Machine-learning estimates, not calculations

We ran ML-predicted HSE06 hybrid DFT on As on O's site next to interstitial Zn in wurtzite ZnO (P63mc) (remark: shallow levels aren't counted) and found that its transition level above valence band (+2/+1) is 0.53 eV.
When an O interstitial defect adjacent to a N interstitial defect in Ge is calculated with ML-estimated HSE06 hybrid DFT (remark: shallow levels aren't counted), the transition level above valence band (+1/0) is 0.61 eV.
We ran estimated HSE06 hybrid DFT on Si on Ga's site next to interstitial Co in wurtzite GaN (P63mc) (remark: shallow levels aren't counted) and found that its transition level above valence band (+2/0) is 3.19 eV.
When a N-for-C substitution adjacent to a Mg-for-C substitution in β-SiC is calculated with estimated HSE06 hybrid DFT, the binding energy (positive if they attract) (Fermi level at mid-gap) is 0.83 eV.
We ran ML-predicted HSE06 hybrid DFT on a vanadium interstitial defect adjacent to a Nb-for-Hf substitution in baddeleyite-type HfO2 (remark: shallow levels aren't counted) and found that its transition level below conduction band (+1/0) is 1.81 eV.
We ran ML-predicted HSE06 hybrid DFT on a N-for-O substitution adjacent to a Ba-for-Si substitution in alpha-quartz SiO2 (P3221) and found that its binding energy (positive if they attract) (Ba_Si(0) + N_O(0) → Ba_Si–N_O(0)) is 2.79 eV.
When a Ti-for-Si substitution adjacent to an In-for-Zr substitution in zircon (ZrSiO4) is calculated with ML-predicted HSE06 hybrid DFT (remark: shallow levels aren't counted), the transition level above valence band (+1/0) is 0.19 eV.
We ran ML-predicted HSE06 hybrid DFT on a Li interstitial defect adjacent to a Si-for-Hf substitution in HfZrO4 (Pc) (an ordered alloy) (remark: shallow levels aren't counted) and found that its transition level above valence band (+1/-1) is 4.77 eV.